# Approximate values from a learned model for known or invented materials

Task: estimate the ML-HSE06 result for monoclinic RbK2AgI4 [P2/m].
Answer: predicted least direct gap with spin-orbit coupling 3.85 eV

Q: What does ML-r²SCAN give for Ba7Ca(O2)8 [I-42m]?
A: The predicted least direct gap with spin-orbit coupling is 3.01 eV.

Q: What does ML-HSE06 give for tetragonal Li2SnGeS4 [I-42m]?
A: The predicted least direct gap with spin-orbit coupling is 2.40 eV.

Q: What does ML-r²SCAN give for orthorhombic RbGdMo2O8 [Pbcn]?
A: The predicted least direct gap with spin-orbit coupling is 4.03 eV.

Q: What does ML-r²SCAN+rVV10 give for monoclinic Cs6ClI5 [C2/m]?
A: The predicted least direct gap with spin-orbit coupling is 4.26 eV.

Task: estimate the ML-HSE06 result for RbAlS2 [C2/c].
Answer: predicted least direct gap with spin-orbit coupling 4.57 eV

Task: estimate the ML-r²SCAN result for orthorhombic KCaPaO4 [Imma].
Answer: predicted least direct gap with spin-orbit coupling 3.44 eV

Q: What does ML-r²SCAN+rVV10 give for monoclinic Cs6AuH3Br2 [C2/m]?
A: The predicted least direct gap with spin-orbit coupling is 2.77 eV.

Task: estimate the ML-HSE06 result for orthorhombic Cs2KNaLi2Eu6Cl18 [C2221].
Answer: predicted least direct gap with spin-orbit coupling 3.09 eV

Task: estimate the ML-HSE06 result for tetragonal SrB2C2 [P4/mbm].
Answer: predicted least direct gap with spin-orbit coupling 1.09 eV

Task: estimate the ML-r²SCAN+rVV10 result for tetragonal Ba2HfSe4 [I4/mmm].
Answer: predicted least direct gap with spin-orbit coupling 0.84 eV

Q: What does ML-r²SCAN give for trigonal RbBiHgF6 [P-31c]?
A: The predicted least direct gap with spin-orbit coupling is 3.68 eV.

Task: estimate the ML-r²SCAN+rVV10 result for cubic Rb2ZrCl6 [Fm-3m].
Answer: predicted least direct gap with spin-orbit coupling 3.94 eV

Task: estimate the ML-r²SCAN+rVV10 result for CaPbCl4 [I41/amd].
Answer: predicted least direct gap with spin-orbit coupling 3.78 eV

Q: What does ML-GW (G0W0@r²SCAN) give for monoclinic Ba2Si3O8 [C2/m]?
A: The predicted least direct gap with spin-orbit coupling is 7.34 eV.

Q: What does ML-GW (G0W0@r²SCAN) give for cubic Sr6ZrSe8 [Fm-3m]?
A: The predicted least direct gap with spin-orbit coupling is 3.45 eV.

Q: What does ML-HSE06 give for orthorhombic Rb8Bi2Te [Immm]?
A: The predicted least direct gap with spin-orbit coupling is 0.38 eV.

Q: What does ML-r²SCAN give for NH4SrF3 [R3]?
A: The predicted least direct gap with spin-orbit coupling is 7.04 eV.

Q: What does ML-HSE06 give for tetragonal K4Zn4InBi2Sb [P-42m]?
A: The predicted least direct gap with spin-orbit coupling is 0.45 eV.

Q: What does ML-r²SCAN+rVV10 give for orthorhombic ZnCd2SeS2 [Cmc21]?
A: The predicted least direct gap with spin-orbit coupling is 1.58 eV.

Q: What does ML-r²SCAN+rVV10 give for monoclinic SBr [C2/m]?
A: The predicted least direct gap with spin-orbit coupling is 2.02 eV.

Q: What does ML-GW (G0W0@r²SCAN) give for orthorhombic CdZnS2 [Pmc21]?
A: The predicted least direct gap with spin-orbit coupling is 2.92 eV.

Q: What does ML-r²SCAN+rVV10 give for monoclinic MoAu2F6 [P21/c]?
A: The predicted least direct gap with spin-orbit coupling is 0.69 eV.

Task: estimate the ML-r²SCAN+rVV10 result for monoclinic Hg9Te6IBr2Cl3 [C2/m].
Answer: predicted least direct gap with spin-orbit coupling 1.47 eV

Q: What does ML-HSE06 give for trigonal Na6O2Te [P31m]?
A: The predicted least direct gap with spin-orbit coupling is 2.30 eV.

Q: What does ML-r²SCAN+rVV10 give for tetragonal Ba8P5At [I4/mmm]?
A: The predicted least direct gap with spin-orbit coupling is 0.88 eV.

Q: What does ML-GW (G0W0@r²SCAN) give for rhombohedral Al2CdGa2SeS4 [R3m]?
A: The predicted least direct gap with spin-orbit coupling is 3.05 eV.

Q: What does ML-GW (G0W0@r²SCAN) give for tetragonal Ba2PrO3F [P4/nmm] (remark: 4f levels left out)?
A: The predicted least direct gap with spin-orbit coupling is 5.39 eV.

Q: What does ML-HSE06 give for Tl2GeAs2S6 [P-3]?
A: The predicted least direct gap with spin-orbit coupling is 1.84 eV.

Q: What does ML-HSE06 give for K2PtSiTe4 [I4/mcm]?
A: The predicted least direct gap with spin-orbit coupling is 1.55 eV.

Q: What does ML-r²SCAN+rVV10 give for orthorhombic Fr2SeS [Fmmm]?
A: The predicted least direct gap with spin-orbit coupling is 1.33 eV.

Task: estimate the ML-r²SCAN result for SnTiO4 [Cmmm].
Answer: predicted least direct gap with spin-orbit coupling 2.28 eV